Approximate values from a learned model for known or invented materials (not calculations)

compound; space group; theory; result
Bi7O14PdTi; P4222; ML-r2SCAN; effective mass of a hole (m*h) 9.6 m_e
Cs2HfI6; Fm-3m; ML-r2SCAN+rVV10; effective mass of a hole (m*h) 1.04 m_e
Ag2RaSSnTe3; Cm; ML-r2SCAN+rVV10; effective mass of a hole (m*h) 0.42 m_e
Ba2MgAl2As4; C2/m; ML-r2SCAN+rVV10; effective mass of a hole (m*h) 0.65 m_e
AgGeKSe3; F-43m; ML-r2SCAN+rVV10; effective mass of a hole (m*h) 0.82 m_e
ZrF4·3H2O; P21/c; ML-r2SCAN+rVV10; effective mass of a hole (m*h) 18.5 m_e
Br6Cs2LiLu; Fm-3m; ML-r2SCAN+rVV10; effective mass of a hole (m*h) 1.54 m_e
ZnSn2Se4; C2; ML-r2SCAN+rVV10; effective mass of a hole (m*h) 0.55 m_e
CaNi2O4; P2/c; ML-r2SCAN+U; effective mass of a hole (m*h) 2.45 m_e
Rb2Si10O21; Fdd2; ML-r2SCAN+rVV10; effective mass of a hole (m*h) 10.4 m_e
FeMg12O13; P21/c; ML-r2SCAN+U+rVV10; effective mass of a hole (m*h) 25.1 m_e
Be4N4Si; P4/nbm; ML-r2SCAN, without spin-orbit coupling, averaged at 300 K, over all directions; average effective mass of holes 1.13 m_e
Zn2S3; I41/amd; ML-r2SCAN+rVV10; effective mass of a hole (m*h) 1.06 m_e
ordered Hg0.75Mg0.25Se; Cmm2; ML-HSE06 with spin-orbit coupling where it matters, averaged at 300 K, over all directions; average hole effective mass (HSE06) 0.74 m_e
K2Na2Mo3Br2O10; P-1; ML-r2SCAN+rVV10; effective mass of a hole (m*h) 7.5 m_e
Ga2GeH2O8Zn2; I-42m; ML-r2SCAN; effective mass of a hole (m*h) 5.1 m_e
Ge12H8Cl2ZnO4S8; P-1; ML-r2SCAN+rVV10; effective mass of a hole (m*h) 3.4 m_e
F5ISc2; P4/mbm; ML-r2SCAN; effective mass of a hole (m*h) 1.19 m_e
Al4Cs2GeS9; Pc; ML-r2SCAN+rVV10; effective mass of a hole (m*h) 3.9 m_e
Br2CdF12H10Pd4S2; C2/c; ML-r2SCAN+rVV10; effective mass of a hole (m*h) 6.4 m_e
AlNbO6Zn2; P63/m; ML-r2SCAN+U; effective mass of a hole (m*h) 2.86 m_e
PbZnNbO4(OH); Pnma; ML-r2SCAN; effective mass of a hole (m*h) 1.92 m_e
BeSe; P-3m1; ML-r2SCAN+rVV10; effective mass of a hole (m*h) 0.82 m_e
O6WZn3; C2/c; ML-r2SCAN; effective mass of a hole (m*h) 2.31 m_e
AuFeLi2O4; P2/m; ML-r2SCAN+U; effective mass of a hole (m*h) 1.94 m_e
K2Pt(SeH)6; P-3; ML-r2SCAN+rVV10; effective mass of a hole (m*h) 1.55 m_e
Fr3PH5; P4/mbm; ML-r2SCAN; effective mass of a hole (m*h) 0.91 m_e
C12H18Cl3NO2Si2Ti; P-1; ML-r2SCAN+rVV10; effective mass of a hole (m*h) 10.9 m_e
CaYGaGeO6; P21; ML-r2SCAN+rVV10; effective mass of a hole (m*h) 3.4 m_e
BaCr2O7; P-1; ML-r2SCAN; effective mass of a hole (m*h) 16.1 m_e
C12H12Br3N2Sb; P-1; ML-r2SCAN+rVV10; effective mass of a hole (m*h) 5.4 m_e
O4SbY; P2/c; ML-r2SCAN; effective mass of a hole (m*h) 3.6 m_e